Formula; Symmetry; Theory; Result
CuGaCl4; P-42c; ML-r2SCAN; electronic permittivity by r2SCAN 3.2
C4H4AgF4N2NbO; Cmce; ML-r²SCAN and r²SCAN+rVV10; electronic permittivity 3.0
Ca3S9TiZr2; P2; ML-r²SCAN and r²SCAN+rVV10; electronic permittivity 8
Ni2MnV2O8(OH); P21/m; ML-HSE06; electronic permittivity 4.4
Tl2MoO6; Aea2; ML-r2SCAN; electronic permittivity by r2SCAN 6.4
Ag8SSe3Te8Zr4; P-1; ML-r2SCAN; electronic permittivity 11
Fe2O7Sb2; Fd-3m; ML-HSE06; electronic permittivity 4.3
Gd4KLi3S2Se6; P-3m1; ML-r²SCAN+rVV10 and HSE06; electronic permittivity 5.3